Estimates, from a fitted model

For each compound: ML-estimated electron effective mass [free electron masses]; ML-estimated tensile modulus [GPa]; ML-estimated band gap [electron volts]; ML-estimated modulus of rigidity [GPa]
Ba4P2Se 0.498 47.6 1.22 18.9
PbTi0.57Hf0.43O3 1.01 117 3.58 45.9
SbBr 0.273 20.5 1.12 8.0
Ba0.2Ca0.8S 0.486 90 4.08 37.0
InSCl 0.494 35.6 3.29 14.1